Machine-learning estimates, not calculations

film of Cu(100) [Fm-3m] on KMgF3(110) [Pm-3m] by surrogate r²SCAN+rVV10 (remark: this method failed a lab check: work of separation) → work of separation 0.5 J/m²
film of ZrRh3(100) [Pm-3m] on Sb2S3(101) [Pnma] by surrogate r²SCAN+rVV10 (remark: this method failed a lab check: work of separation) → work of separation 3.1 J/m²
film of Sr2Nb2O7(010) [Cmc2_1] on Ge(100) [Fd-3m] by surrogate r²SCAN+rVV10 → work of separation 0.4 J/m²
P63/mmc Ru(0001) on P213 RhSi(100) by surrogate r²SCAN+rVV10 → work of separation 4.1 J/m²